Properties predicted by machine learning (not first-principles results):

ML-DFT (r2SCAN) run on YAuGeS3 in Cmcm, at 300 K finished: isotopically pure lattice thermal conductivity = 1.4 W/m·K
ML-DFT (r2SCAN) run on V2WO8 in Cm, at 300 K finished: isotopically pure lattice thermal conductivity = 5 W/m·K
ML-r2SCAN+rVV10 run on PbAu2TiSe4 in I222, at 300 K finished: isotopically pure lattice thermal conductivity = 0.5 W/m·K
ML-r2SCAN+U run on PaTaCuO6 in P42/mnm, at 300 K finished: isotopically pure lattice thermal conductivity = 5 W/m·K